Estimated by a model fitted to DFT

Calculations on hafnium monosilicide (110) [Pnma] with an indium(001) [I4/mmm] overlayer with ML-r2SCAN+rVV10 yield a work of separation of 1.67 J m-2.
Calculations on Fd-3m LuIr2(111) on R-3c Al2O3(01-12) with ML-r2SCAN+rVV10 (remark: this method failed a lab check: work of separation) yield a work of separation of 1.79 J m-2.